Estimated by a model fitted to DFT

cubic Laves phase NdMg2(110) on top of L21 Co2MnSn(100) by ML-estimated r²SCAN+rVV10 => ideal work of separation 3.12 J m⁻²